At the ML-r²SCAN level, orthorhombic YHf2Al (Ama2) shows a reflectance (650 nm) of 57.7 %.